Machine-learning estimates, not calculations

Compound & Space group & System & Functional & Result \\
\hline
zinc-blende AlAs & - & N on the As site paired with the As vacancy & ML-HSE06 & neutral-state association energy 0.33 eV \\
wurtzite GaN & P63mc & one Ba atom in place of a host Ga atom and one Al atom in place of a host Ga atom on neighbouring sites & estimated HSE06 & pair binding energy at total charge +1 0.22 eV \\
hexagonal La2O3 & P-3m1 & Sn on La's site next to Sn on La's site & surrogate HSE06 & binding energy evaluated at mid-gap 0.22 eV \\
alpha-quartz GeO2 & - & Te on O's site next to interstitial Li & surrogate HSE06 & complex binding energy for total charge -1 1.14 eV \\
rutile TiO2 & - & calcium on the titanium site next to a Zr_Ti substitution & estimated HSE06 & association energy for Ca_Ti(-2) + Zr_Ti(0) → Ca_Ti–Zr_Ti(-2) -0.1 eV \\
wurtzite AlN & - & Re in place of one Al atom beside Be at an Al site & ML-predicted HSE06 & binding energy (positive if they attract) (Be_Al(0) + Re_Al(+2) → Be_Al–Re_Al(+2)) 0.98 eV \\
crystalline InGaZnO4, with Ga and Zn ordered in rows & - & substitutional Mg on the Zn sublattice paired with substitutional Y on the Ga sublattice & ML-HSE06 & binding energy for Mg_Zn(0) + Y_Ga(+1) → Mg_Zn–Y_Ga(+1) 0.02 eV \\
monoclinic HfO2 & - & interstitial Cu next to interstitial O & surrogate HSE06 & binding energy of the pair in charge state -3 0.13 eV \\
orthorhombic Si2N2O & - & S on the O site paired with a vacant Si site & ML-estimated HSE06 & binding energy (positive if they attract) (S_O(+1) + v_Si(+1) → S_O–v_Si(+2)) 6.33 eV \\
rock-salt MgO & - & single Al atom replacing Mg as a nearest neighbour of an interstitial C atom & ML-HSE06 & energy lowering upon pairing, Al_Mg(+1) + C_i(+1) → Al_Mg–C_i(+2) -0.14 eV \\
monoclinic ZrO2 & - & nearest-neighbour pair of La occupying one Zr site and substitutional Be on the Zr site & estimated HSE06 & pair binding energy for a Fermi level at mid-gap 0.28 eV \\
2H-MoS2 & P63/mmc & 1NN complex of the Mo monovacancy with one Ni atom in place of a host Mo atom & surrogate HSE06 & binding energy for Ni_Mo(-1) + v_Mo(-2) → Ni_Mo–v_Mo(-3) 0.28 eV \\
h-BN & P63/mmc & nearest-neighbor pair of substitutional Y on the B sublattice and Be substituting for B & ML-predicted HSE06 & binding energy (positive if they attract) (Fermi level at the conduction band's bottom) -0.07 eV \\
bulk 2H-WS2 & - & Se on S's site next to Ta on W's site & surrogate HSE06 & fixed-charge binding energy (q = -1) -0.06 eV \\
cubic Y$_2$O$_3$ & - & pair made of vanadium in an interstitial position and Y-site Mo & estimated DFT-HSE06 & binding energy (positive if they attract) (Mo_Y(+3) + vanadium_i(+3) → Mo_Y–vanadium_i(+6)) -1.9 eV \\
wurtzite ZnO & - & complex of fluorine in place of one oxygen atom and a lanthanum atom occupying a zinc site & estimated HSE06 & binding energy at E_F = the valence band's top -0.45 eV \\